Estimates for ideal, clean interfaces

Formula & Theory & Remark & Ideal work of separation (W$_{sep}$) [J/m2] \\
\hline
P213 CoSi(110) on Fm-3m Al(110) & surrogate r2SCAN+rVV10 & - & 2.4 \\
TiSi$_{2}$(010) [Cmcm] with a cubic TiTc(100) overlayer & surrogate r2SCAN+rVV10 & - & 5.22 \\
orthorhombic W$_{2}$C(101) with a trigonal PtTe$_{2}$(0001) overlayer & surrogate r2SCAN+rVV10 & - & 2.21 \\
orthorhombic LaGaO$_{3}$(110) with a monoclinic MoO$_{2}$(100) overlayer & surrogate r2SCAN+rVV10 & this method failed a lab check: work of separation & 1.78 \\
cubic ZnCr$_{2}$O$_{4}$(100) with a cubic Cu(100) overlayer & surrogate r2SCAN+rVV10 & this method failed a lab check: work of separation & 1.99 \\
hexagonal Y$_{5}$Si$_{3}$(0001) with an orthorhombic YSi(010) overlayer & surrogate r2SCAN+rVV10 & - & 1.87 \\
P42/mnm MnO2(101) on Fm-3m BaF2(111) & surrogate r2SCAN+rVV10 & - & 0.96 \\
Cmc21 Sr2Nb2O7(010) on F-43m VFeSb(110) & surrogate r2SCAN+rVV10 & - & 1.22 \\